Task: estimate the ML-r2SCAN+rVV10 result for nickel monoaluminide (110)/TiO2-terminated strontium titanate (001) (cubic perovskite type) (remark: this method failed a lab check).
Answer: work of separation (WoS) 1.30 J/m^2

Q: What does ML-r2SCAN+rVV10 give for palladium(111)/tantalum pentoxide (100) (B-type pentoxide type) (remark: this method failed a lab check)?
A: The work of separation (WoS) is 1.07 J/m^2.

Task: estimate the ML-r2SCAN+rVV10 result for rhenium(0001)/carbon(0001) (graphite structure) (remark: this method failed a lab check).
Answer: work of separation (WoS) 0.79 J/m^2

Task: estimate the ML-r2SCAN+rVV10 result for Pt3Sn(111)/magnesium carbonate (10−14) (calcite type) (remark: this method failed a lab check).
Answer: work of separation (WoS) 0.50 J/m^2

Task: estimate the ML-r2SCAN+rVV10 result for rhodium(001)/Sr-terminated SrVO3(001) (cubic perovskite type) (remark: this method failed a lab check).
Answer: work of separation (WoS) 1.47 J/m^2

Task: estimate the ML-r2SCAN+rVV10 result for silver(111)/calcium titanate (100) (orthorhombic perovskite type) (remark: this method failed a lab check).
Answer: work of separation (WoS) 0.71 J/m^2

Q: What does ML-r2SCAN+rVV10 give for TiAl(101) on Mg2SiO4(100) (olivine structure) (remark: this method failed a lab check)?
A: The work of separation (WoS) is 1.11 J/m^2.

Q: What does ML-r2SCAN+rVV10 give for Ga(010) on Ti-ended Ti2SnC(0001) (211 MAX structure) (remark: this method failed a lab check)?
A: The work of separation (WoS) is 3.69 J/m^2.

Task: estimate the ML-r2SCAN+rVV10 result for K(110) on Pt2Si(101) (ThH2 structure) (remark: this method failed a lab check).
Answer: work of separation (WoS) 1.45 J/m^2

Q: What does ML-r2SCAN+rVV10 give for Cr(110) on LaScO3(100) (orthorhombic perovskite structure) (remark: this method failed a lab check)?
A: The work of separation (WoS) is 2.07 J/m^2.

Task: estimate the ML-r2SCAN+rVV10 result for La(111) on AlF3(01−12) (rhombohedral trifluoride structure) (remark: this method failed a lab check).
Answer: work of separation (WoS) 1.13 J/m^2

Task: estimate the ML-r2SCAN+rVV10 result for scandium trialuminide (111)/BaO-terminated barium stannate (001) (cubic perovskite type) (remark: this method failed a lab check).
Answer: work of separation (WoS) 0.84 J/m^2